Estimates from a network trained on simulations for real and hypothetical materials:

crystal & symmetry & system & theory & remark & result \\
\hline
rhombohedral LaScSe$_{2}$ & No. 166 & - & ML-r²SCAN & - & plasma energy 5.1 eV \\
rhombohedral CoLu$_{3}$O$_{6}$ & No. 146 & temperature: 300 & ML-r²SCAN & - & Tr(κ$_{L}$)/3 of the isotopically pure material at room temperature (BTE, r2SCAN functional) 10 W m-1 K-1 \\
AgTaO$_{3}$/PbHf$_{0.25}$Ti$_{0.75}$O$_{3}$ heterostructure (substrate: SrTiO$_{3}$(001)) & - & - & an ML model of a dielectric-dependent hybrid+SOC & this method failed a lab check & CBO (PbHf$_{0.25}$Ti$_{0.75}$O$_{3}$ relative to AgTaO$_{3}$) -0.4 eV \\
Au$_{3}$Ta gate on amorphous ZrO$_{2}$, with 4.5 O/nm² at the interface & - & - & ML-r²SCAN & a learned potential made the glass & W$_{sep}$ (unrelaxed) 3.3 J/m2 \\